Surrogate-model predictions

Pnma Ca2SiO4(100) on P-3m1 Ba3MgNb2O9(11-20) by surrogate r2SCAN+rVV10 => work of separation 1.2 J/m²
Cmcm ZrSi2(010) on P21/m TiS3(001) by surrogate r2SCAN+rVV10 (remark: this method failed a lab check: work of separation) => work of separation 2.4 J/m²